A fitted model's guesses for real and hypothetical materials (not simulated directly)

## rhombohedral Ag3NSeO3 (R3c), V(Ag)
ML-r2SCAN with HSE06 band edges results
remark: further charges may be stable
(+1/0) defect level above the top of the valence band: 0.55 eV

## orthorhombic Tl10Sc4Y2Na5 (Ibam)
ML-r²SCAN results
plasma frequency: 2.20 eV

## trigonal K2WO4 (potassium wolframate) (P-3m1), (0001) facet
ML-r2SCAN+rVV10 results
ionization energy: 5.93 eV

## film of cubic LaSn3 (110) on rhombohedral BaTiF6 (10-10)
ML-r2SCAN+rVV10 with HSE06 band edges results
remark: this method failed a lab check
electron injection barrier: 0.45 eV

## rhombohedral W3KTe3 (R-3), (3-1-21) facet
an ML model of the study of adsorption in HSE06+D4 (starting from r2SCAN's structures) results
energy of adsorption of oxygen from D4-corrected HSE06: 0.06 eV

## orthorhombic SnAg2Se3 (P2_12_12_1), F(Se)
ML-HSE06 results
remark: further charges may be stable
(+1/0) defect level above the top of the valence band: 0.72 eV

## cubic Fe (iron) (Im-3m), dilute-limit Cr incorporation
ML-r²SCAN results
solution enthalpy referenced to the pure solute element: 0.10 eV

## non-crystalline Zr0.45Hf0.4Al0.15O0.884N0.694
ML-r2SCAN+rVV10 results
remark: a learned potential made the glass
elastic modulus (E): 157 GPa